According to ML-DFT-r2SCAN, YCu8Ag3 (R3m) has a ρ(300 K) of 15.5 μΩ-cm.
At the ML-DFT-r2SCAN level, ZrHf3N4 (Pm-3m) shows a ρ(300 K) of 14.4 μΩ-cm.
According to ML-DFT-r2SCAN, YRh3 (R-3m) has a ρ(300 K) of 75 μΩ-cm.
At the ML-DFT-r2SCAN level, YTaGe (I4/mmm) shows a ρ(300 K) of 43.0 μΩ-cm.